Zn$_2$Ni$_3$Br$_8$ (P1, no. 1) | ML-r²SCAN+U (remark: without LO-TO splitting) | highest zone-center phonon: 252 cm-1
CaO (Fm$\bar{3}$m, no. 225), F$_{O}$ center | ML-r²SCAN with HSE06 band edges (remark: further charges may be stable) | transition level above valence band (+1/0): 5.31 eV
Ca$_2$Pt$_3$O$_8$ (R$\bar{3}$m, no. 166), Fe$_{Ca}$ center | ML-DD-RSH-CAM (remark: further charges may be stable) | transition level above valence band (+1/0): 1.38 eV
amorphous Zr$_{0.74}$Pb$_{0.26}$O$_x$ | ML-r²SCAN+rVV10 (remark: a learned potential made the glass) | Young's modulus: 90 GPa
Ca$_2$VGaO$_5$ (Ima2, no. 46) | ML-HSE06 hybrid DFT | hole mass: 4.2 m_e
tetragonal YPO$_4$(100)/hexagonal ZnO(11$\bar{2}$0) stack | ML-r²SCAN+rVV10 with HSE06 band edges | valence offset (film less substrate): -1.39 eV
cubic NaF(100)/orthorhombic Sb$_2$Se$_3$(100) stack | ML-r²SCAN+rVV10 with HSE06 band edges | valence offset (film less substrate): -3.27 eV
Cs2Mg15H32 (C2/m) | ML-r²SCAN+rVV10 | electron effective mass: 0.72 m_e
HfCuZnSn (Pmmm, no. 47) | ML-r2SCAN meta-GGA | resistivity at 300 K: 12.9 μΩ cm
MgBeB$_4$S$_8$ (P2$_1$, no. 4) | ML-r2SCAN meta-GGA (remark: without LO-TO splitting) | highest zone-center phonon: 781 cm-1
orthorhombic Co$_2$Si(101)/orthorhombic LaBO$_3$(011) stack, coincidence cell 2 | ML-r²SCAN+rVV10 with HSE06 band edges (remark: this method failed a lab check) | electron barrier: 3.36 eV
cubic Cu$_{15}$Si$_4$(110)/hexagonal AlN(10$\bar{1}$0) stack | ML-r²SCAN+rVV10 with HSE06 band edges (remark: this method failed a lab check) | electron barrier: 2.91 eV
Sc$_3$RuC$_4$ contact on BeTe(110) | ML-r²SCAN with HSE06 band edges (remark: this method failed a lab check) | electron barrier: 1.33 eV
TaVMo (P4/nmm) | ML-r2SCAN meta-GGA | shear modulus: 54 GPa
Mg$_3$ZnGa$_8$Sn$_4$N$_{16}$ (I$\bar{4}$m2, no. 119), (100)-oriented surface | ML-r2SCAN meta-GGA | surface energy: 1.97 J/m2
film of tetragonal IrO$_2$(110) on orthorhombic K$_2$S$_3$(010) | ML-r²SCAN+rVV10 (remark: this method failed a lab check) | work of separation: 1.54 J/m²
TlZn$_5$Cl$_{11}$ (C2/m, no. 12), diffusion of interstitial Tl, ion charge: 1, path: the easiest | ML-HSE06 on a learned potential's paths | migration barrier: 0.55 eV
amorphous Si$_{0.42}$Mg$_{0.36}$La$_{0.12}$Y$_{0.1}$O$_x$ | ML-r2SCAN meta-GGA (remark: a learned potential made the glass) | estimated gap with tail states: 4.39 eV
RbCrGa$_4$Cu$_2$O$_{10}$ (Cm, no. 8), (100)-oriented surface | ML-r2SCAN meta-GGA | ionization potential: 3.51 eV
interface between largely disordered Ca$_3$Ir and amorphous Al$_2$O$_3$ | ML-r2SCAN meta-GGA (remark: a learned potential made the glass; this method failed a lab check) | effective work function: 3.18 eV
InAs0.6875P0.3125/In0.25Al0.75As0.1875Sb0.8125 on GaSb(001) | ML-HSE06 + SOC (remark: this method failed a lab check) | electron barrier from the first layer into the second: 1.26 eV
Ga$_2$Sc$_2$O$_7$ (C2/c, no. 15) | ML-r²SCAN+U (remark: without LO-TO splitting) | highest zone-center phonon: 971 cm-1
K$_2$CdHBr$_5$ (Cmc2$_1$, no. 36) | ML-r²SCAN and r²SCAN+rVV10 | electronic permittivity: 3.14
ZnO–In$_{0.125}$Al$_{0.3125}$Ga$_{0.5625}$N heterointerface, strained to GaN (0001) | ML-HSE06 + SOC (remark: this method failed a lab check) | hole barrier from the first layer into the second: 0.16 eV